Machine-learning estimates, not calculations

[surrogate r2SCAN+rVV10] Fm-3m Al(111) on Pnma HfSi(001): work of separation = 2.15 J/m²